single-layer BiOCl/VTe2 was studied in ML-r2SCAN+rVV10, where its W_ad (unrelaxed) equals 0.2 J/m².
Within ML-r2SCAN+rVV10, the neutral Vac_I defect in PbBi6PtI12 (R-3, #148) (I-rich) is found to have an energy of formation of 2.0 eV.
Ag(111) on ReB2(10−10) (rhenium diboride structure) was studied in ML-r2SCAN+rVV10 (remark: this method failed a lab check), where its interfacial work of separation equals 2.7 J/m².
Within ML-r2SCAN+rVV10 with HSE06 band edges, the Al_Na defect in Na3Tm2InSe6 (C2/m, #12) (at the chemical potential limit most favorable to the defect) (remark: further charges may be stable) is found to have a formation energy (E_F = E_g/2) of 0.9 eV.
Within ML-DFT-HSE06, Sr2FeRuO6 (Cm) is found to have an electronic part of the relative permittivity (ε_el) of 6.2.
SrSnCl6 (P-1, #2) was studied in ML-DFT-r2SCAN (remark: without LO-TO splitting), where its top zone-centre optical mode equals 322 cm-1.
Within ML-r2SCAN0, K2Hf2O5 (C2/m, #12) is found to have a static relative permittivity of 10.
Within ML-r2SCAN with HSE06 band edges, the Sc_In defect in Mg2InSbN4 (Pmn21, #31) (remark: further charges may be stable) is found to have a donor level (+/0) above E_v of 0.0 eV.
LiZr2TaB2S2 (R-3m, #166) was studied in ML-DFT-r2SCAN, where its estimated band-gap energy equals 0.0 eV.
Within ML-DFT-r2SCAN, Rb2Ru(PO3)2 (C2/m) is found to have a hole effective mass of 5 mₑ.
Ag3Bi2Mo3F24 (P21/c) was studied in ML-r2SCAN+rVV10 (remark: without LO-TO splitting), where its top zone-centre optical mode equals 672 cm-1.
germanium-tellurium-sulfur glass (25 at.% Ge, 18 at.% Te and 57 at.% S) was studied in ML-r2SCAN+rVV10 (remark: a learned potential made the glass), where its elastic modulus (E) equals 15 GPa.